Approximate values from a learned model (not simulated directly):

Ag<sub>3</sub>RuS<sub>8</sub> [#148] by ML-optB86b-vdW → formation energy -0.16 eV atom⁻¹
W [Im-3m], dilute Y solute by ML-r²SCAN → solution energy relative to the elemental solute 2.49 eV
Sr<sub>3</sub>Hf<sub>2</sub>O<sub>7</sub> [#68], Hf_Sr + Sr_Hf antisite pair, charge: 0 by ML-r²SCAN → ΔE for site exchange of a nearby atom pair 3.75 eV
double perovskite Ba<sub>2</sub>ZnMoO<sub>6</sub>, potassium substitutional on barium (K<sub>Ba</sub>) by ML-DD-RSH-CAM (remark: further charges may be stable) → E(-/0) - E<sub>VBM</sub> 1.47 eV
MnPd<sub>14</sub>In [#42], (011) facet by ML-r²SCAN → specific surface energy 1.63 J/m2
interface of La<sub>0.5</sub>Y<sub>0.5</sub>InO<sub>3</sub> with Ba<sub>0.5</sub>Pb<sub>0.5</sub>Hf<sub>0.75</sub>Ti<sub>0.25</sub>O<sub>3</sub> on LaLuO<sub>3</sub>(001) by an ML model of a dielectric-dependent hybrid + spin-orbit coupling (remark: this method failed a lab check) → valence band lineup (La<sub>0.5</sub>Y<sub>0.5</sub>InO<sub>3</sub> measured from Ba<sub>0.5</sub>Pb<sub>0.5</sub>Hf<sub>0.75</sub>Ti<sub>0.25</sub>O<sub>3</sub>) -0.32 eV
CuC2O4·3H2O [Pcca] by ML-HSE06 → estimated energy gap 4.30 eV
amorphous 45.1GeO2–37.4HfO2–9.9B2O3–7.7TeO2 (mol%) by ML-r²SCAN (remark: a learned potential made the glass) → static relative permittivity 10.0
a-Al<sub>0.4</sub>Y<sub>0.34</sub>La<sub>0.16</sub>Si<sub>0.1</sub>O<sub>1.55</sub> by ML-r²SCAN (remark: a learned potential made the glass) → per-atom formation energy -3.45 eV atom⁻¹
CdTe(110) contacted by TaNi<sub>2</sub>Ga by ML-r²SCAN → areal energy density of the interface 0.95 J/m2
Dy2InTe [R-3m], (0001) surface by ML-RPBE → DFT-RPBE adsorption energy E<sub>ads</sub> of S -2.92 eV
a-In<sub>0.39</sub>Se<sub>0.39</sub>Sn<sub>0.22</sub> by ML-r2SCAN with HSE06's shift (remark: a learned potential made the glass; this method failed a lab check) → estimated Tauc band gap 0.46 eV
fcc Pt, Al at infinite dilution by ML-r²SCAN → solution energy relative to the elemental solute -2.96 eV
Nd<sub>2</sub>Se<sub>3</sub> [#167] by ML-r²SCAN → G-modulus 15.9 GPa
cubic Xe(111) with a cubic SiGe(110) overlayer by ML-r2SCAN+rVV10 (remark: this method failed a lab check) → W<sub>sep</sub> 0.15 J/m2
Li26MgBi9 [C2] by ML-r2SCAN+rVV10 → formation energy -0.59 eV atom⁻¹
Sc<sub>4</sub>PtSnO [#63] by ML-r²SCAN → formation energy -1.57 eV atom⁻¹
cubic Rh(100)/cubic GaP(110) contact by ML-r2SCAN+rVV10 with HSE06 band edges (remark: this method failed a lab check) → electron injection barrier 1.21 eV
Si<sub>3</sub>Ti gate electrode on a-ZrO<sub>2</sub> by ML-r²SCAN (remark: a learned potential made the glass) → work of separation W<sub>sep</sub> without relaxation 1.88 J/m2
interface of In<sub>0.25</sub>Al<sub>0.75</sub>As<sub>0.875</sub>Sb<sub>0.125</sub> with AlAs<sub>0.75</sub>Sb<sub>0.25</sub> on InP(110) by ML-HSE06 + spin-orbit coupling (remark: this method failed a lab check) → valence band lineup (In<sub>0.25</sub>Al<sub>0.75</sub>As<sub>0.875</sub>Sb<sub>0.125</sub> measured from AlAs<sub>0.75</sub>Sb<sub>0.25</sub>) -0.03 eV
Li<sub>2</sub>Ni<sub>3</sub>F<sub>8</sub> [#12] by ML-r²SCAN → static dielectric constant 4.86
K<sub>2</sub>Ga<sub>2</sub>Te<sub>3</sub> [#155] by ML-r2SCANh → estimated energy gap 2.14 eV
WSi<sub>2</sub>(110)/monolayer PtS<sub>2</sub> junction by ML-r2SCAN+rVV10 with HSE06 band edges (remark: this method failed a lab check) → electron injection barrier 1.09 eV
crystalline Zr<sub>3</sub>Hf gate electrode on a-SiO<sub>2</sub> by ML-r²SCAN (remark: a learned potential made the glass; this method failed a lab check) → EWF 3.63 eV